Machine-learning estimates for real and hypothetical materials

1. Nd2TeS2 (P-3m1): ML-r²SCAN electronic part of the relative permittivity (εel) 7.08
2. La3InTe6 (P21/c): ML-r2SCAN+rVV10 effective hole mass 0.68 m_e
3. ML arsenene in contact with niobium(110): ML-r2SCAN+rVV10 energy per unit area to separate the interface into unrelaxed slabs 2.81 J/m2
4. Ru2ZnCo3 (P4/mmm): ML-r²SCAN G 96 GPa
5. LiNdGeO4 (Pbcn): ML-r²SCAN (remark: without LO-TO splitting) highest-frequency Γ mode without LO–TO splitting 819 1/cm
6. Cd2ZnF6 (Cm): ML-r²SCAN E_form -2.48 eV atom⁻¹
7. amorphous Te75Li18Sn7 oxide: ML-r2SCAN+rVV10 (remark: a learned potential made the glass) mass density ρm 5.36 g cm⁻³
8. In0.3125Al0.125Ga0.5625P0.6875Sb0.3125–AlSb0.25P0.75 heterointerface, coherently strained to (110)-oriented GaAs: ML-HSE06 + spin-orbit coupling (remark: this method failed a lab check) VBM of the first layer relative to the second layer 0.67 eV
9. PdNbAt2 (Pmma), (201) surface: ML-r2SCAN+rVV10 surface energy per unit area 0.17 J/m2
10. amorphous Hf37Ti36Al27 oxide: ML-r2SCAN+rVV10 (remark: a learned potential made the glass) E-modulus 142 GPa
11. Mg6AuAg5 (Cmmm): ML-r²SCAN estimated Eg 0.00 eV
12. TiSi (P6/mmm): ML-r²SCAN direction-averaged coefficient of linear thermal expansion (CLTE) at 300 K 8.2 ppm/°C
13. CdSn3GeTe4Se (P3m1), temperature: 300: ML-r²SCAN r2SCAN-BTE orientationally averaged lattice thermal conductivity at 300 K in the isotopically pure limit 1.02 W/m·K
14. Ba2MgSi2O7 (P-421m), Ge on Mg's site, in the growth that favours it most: ML-r2SCAN with HSE06 band edges (remark: further charges may be stable) defect formation energy E^f for a mid-gap Fermi level 0.26 eV
15. C9H11ClN6O2 (P21): ML-r2SCAN+rVV10 effective hole mass 8.7 m_e
16. ML molybdenum diselenide in contact with titanium ditelluride: ML-r2SCAN+rVV10 energy per unit area to separate the interface into unrelaxed slabs 0.28 J/m2
17. LaGaSeO6(0001) surface (P-31c), from the bulk band edges: ML-r²SCAN valence band maximum below the vacuum level 4.68 eV
18. crystalline Ru3Hf/a-Al2O3 stack, with 2 O/nm² at the interface: ML-r²SCAN (remark: a learned potential made the glass; this method failed a lab check) effective work function (EWF) 4.39 eV
19. indium phosphide–In0.875Al0.125As heterointerface, coherently strained to (001)-oriented In0.875Al0.125P: ML-HSE06 + spin-orbit coupling (remark: this method failed a lab check) CBM of the second layer relative to the first layer -0.29 eV
20. amorphous La49Sr33Ni18 oxynitride with 38% N: ML-r2SCAN+rVV10 (remark: a learned potential made the glass) ΔEf -2.30 eV atom⁻¹
21. Be8ZnCd7Te16 (Cmmm): ML-r2SCAN+rVV10 G 21.1 GPa
22. RuOCl2 in bilayer form: ML-r2SCAN+rVV10 (remark: this method failed a lab check) work of adhesion 0.270 J/m2
23. Cd3BeSe4 (P-43m), Sn on Se's site: an ML model of the study of a defect (r2SCAN+rVV10, against HSE06's band edges) (remark: further charges may be stable) E_form (mid-gap Fermi level, growth conditions favoring the defect) 2.20 eV
24. Cr2HfPd9 (P4/mmm): ML-r²SCAN G 68 GPa